Estimates, from a fitted model

For each compound: ML-estimated band gap [eV]; ML-estimated indentation hardness [GPa]; ML-estimated formation enthalpy [eV/atom]; ML-estimated volume per atom [Å³]; ML-estimated polycrystalline bulk modulus [GPa]
P₀.₇₅Bi₁.₂₅Pt is 0.04 6.4 -0.42 21.4 150
Pr0.6Gd1.4CaO4 is 5.20 6.6 -3.62 14.70 120
TaMoO₄ is 1.09 12.3 -2.56 11.37 210
SrCaAlSiN is 0.62 6.1 -0.76 21.0 69
Na₂Be₄N₄O₁₁ is 3.73 1.30 -1.36 11.62 31
Ni₅H₁₀C₄O₁₈ [P2₁/c, No. 14] is 4.35 3.37 -1.28 8.69 63
MgSnP₂ is 1.92 4.84 -0.42 24.7 63
CsLi₃Gd₄O₈ is 5.48 5.2 -3.10 14.69 90
KTi₀.₀₆Sn₁.₉₄BiO₆ is 3.30 7.2 -1.82 13.65 140
Nd₂O₄Pr₂Se₃ is 1.95 4.78 -2.98 20.0 80
Ba₃Y₀.₅In₀.₅B₃O₉ is 5.04 5.5 -3.07 13.87 80
BaCe2S4 is 2.13 2.84 -2.46 25.7 61
MgFe₄B₂O₁₀ is 2.15 10.8 -2.17 9.70 190
SrSn2Se3 is 1.09 1.21 -1.03 28.1 46
Cs₃NaSn₀.₆Pb₂.₄Se₈ is 1.46 0.98 -0.82 34.1 16
Ag₂W₀.₃Mo₀.₇O₄ is 3.21 2.03 -1.27 14.32 73
Mn0.98Fe0.01Sn0.97Sc0.036Cr0.004B2O6 is 3.39 6.5 -2.37 10.06 150
Cs₂KBi₀.₉Sb₀.₁Cl₆ is 3.18 0.68 -1.79 34.5 17
Sn0.4Ca0.6S is 1.91 2.09 -1.61 24.2 52
Pd(CO)₂ is 2.61 3.43 -0.56 15.20 23
LiCuSe₄ is 1.03 2.13 -0.40 20.8 41
KTeS₃ is 2.09 0.87 -0.51 28.5 16
Ag₀.₄₀₃₂Cu₀.₀₁₆₈Tl₂Se₃ is 0.77 0.73 -0.23 27.8 30
Ba₃ClFeS₃Se is 1.53 2.10 -2.01 27.9 41